Neural-network predictions for materials that may not exist

At the ML-r2SCAN+rVV10 level, glassy lead-antimony-tellurium (8 at.% Pb, 40 at.% Sb and 52 at.% Te) (remark: a learned potential made the glass) shows an E of 21.6 GPa.